# A fitted model's guesses for real and hypothetical materials (not first-principles results)

When TiSnO4 in C2/c, monoclinic is calculated with ML-DFT-r2SCAN, the distance to the next conduction band is 0.13 eV.